ML-r²SCAN+U gives Mg2Cr2GeO7 (Imma) an effective mass (holes) of 5.5 m_e. ML-r2SCAN predicts that monoclinic Na5Ca2Al(VO4)4 (Cc) has an effective mass (holes) of 13.8 m_e. ML-r²SCAN+U gives monoclinic Sr3Mg2Zn4Fe3P9O36 (P2_1) an effective mass (holes) of 14.6 m_e. ML-r²SCAN+rVV10 predicts that monoclinic AlH5C6OCl2 (Pc) has an effective mass (holes) of 4.8 m_e. ML-r2SCAN predicts that orthorhombic YZr2F11 (Ibam) has an effective mass (holes) of 9.6 m_e. ML-r²SCAN+rVV10 gives cubic Cs4AuI3 (Im-3m) an effective mass (holes) of 1.57 m_e. ML-r2SCAN predicts that cubic Ba2Si2HgTeO10 (Pm-3) has an effective mass (holes) of 5.6 m_e. ML-r²SCAN, averaged at 300 K, over all directions gives BaCa2O3 (Immm) an average hole effective mass of 1.31 m_e. ML-r²SCAN+rVV10 predicts that monoclinic C15H11ClO4 (P2_1) has an effective mass (holes) of 9.8 m_e. ML-r²SCAN+U+rVV10 predicts that monoclinic Mn13Ge2I24 (P2_1/m) has an effective mass (holes) of 1.89 m_e. ML-r2SCAN predicts that hexagonal Na3W2O7Cl (P6_3/mmc) has an effective mass (holes) of 9.5 m_e. ML-r²SCAN+rVV10 predicts that C12H14N2ZnO4 (C2/c) has an effective mass (holes) of 8.0 m_e. ML-r²SCAN, averaged at 300 K, over all directions predicts that Y2Te3 (Fddd) has an average hole effective mass of 0.49 m_e. ML-r²SCAN+rVV10 gives NiO4 (C2/c) an effective mass (holes) of 7.5 m_e. ML-r²SCAN+rVV10 predicts that monoclinic K2Sc2UTe6 (C2/m) has an effective mass (holes) of 3.9 m_e. ML-r²SCAN+rVV10 gives Cs2Tb2CeS6 (C2/m) an effective mass (holes) of 1.63 m_e. ML-r²SCAN+rVV10 predicts that trigonal Tl3Li2CeCl9 (P-3m1) has an effective mass (holes) of 2.00 m_e. ML-r2SCAN predicts that Rb6NaLuTlF11 (Cmc21) has an effective mass (holes) of 8.1 m_e. ML-r²SCAN+rVV10 predicts that monoclinic K3NaTl2Cl6 (C2/m) has an effective mass (holes) of 3.6 m_e. ML-r²SCAN+rVV10 gives monoclinic LiAuI6 (P2/m) an effective mass (holes) of 0.94 m_e. ML-r²SCAN+U gives SrCo4InO7 (P1) an effective mass (holes) of 6.0 m_e. ML-r2SCAN gives monoclinic ordered LiTe0.5S1.5 (P2_1/c) an effective mass (holes) of 0.67 m_e. ML-r²SCAN+rVV10 predicts that triclinic Fe2O3Cl6 (P-1) has an effective mass (holes) of 8.0 m_e. ML-r²SCAN+rVV10, averaged at 300 K gives monoclinic YAsO4 (yttrium arsenate) (P2_1/c) an average hole effective mass of 4.3 m_e. ML-r2SCAN gives Ca3ZnTi2O8 (P-3m1) an effective mass (holes) of 2.63 m_e. ML-r2SCAN gives pyrochlore dysprosium titanate an effective mass (holes) of 1.52 m_e. ML-r²SCAN+rVV10 gives Fr2NaLuI6 (Fm-3m) an effective mass (holes) of 1.24 m_e. ML-r2SCAN predicts that monoclinic RbH2AsO3Te (Cm) has an effective mass (holes) of 1.59 m_e. ML-r²SCAN+rVV10 gives tetragonal Cs4F3I (P4_2/m) an effective mass (holes) of 3.7 m_e. ML-r2SCAN gives trigonal Ag2CuCdF6 (P31c) an effective mass (holes) of 9.7 m_e. ML-r2SCAN gives trigonal Ba2H3At (P-3m1) an effective mass (holes) of 0.48 m_e. ML-r2SCAN gives K5Au3Hf4O12 (Pmn21) an effective mass (holes) of 1.93 m_e.